Machine-learning estimates, not calculations

Within ML-predicted HSE06, an extra, interstitial Cr atom beside a Ti atom occupying a Hf site in HfO2 in Pca21 (remark: shallow levels aren't counted) is found to have a position of the +4/+3 level above the VBM of 1.44 eV.

Interstitial Ni beside Cl substituting for C in 3C-SiC was studied in ML-predicted HSE06 (remark: shallow levels aren't counted), where its +3/+2 thermodynamic level (from VBM) equals 1.2 eV.

Within surrogate HSE06, the 1NN complex of the Fe_i defect with interstitial Fe in monoclinic ZrO2 (remark: shallow levels aren't counted) is found to have a E(+2/+1) − E_VBM of 3.47 eV.

Within ML-HSE06, Ba substituting for Si and Hf occupying one Si site side by side in quartz (SiO2) in P3221 (remark: shallow levels aren't counted) is found to have a thermodynamic charge transition level (+1/0) from the valence band of 1.06 eV.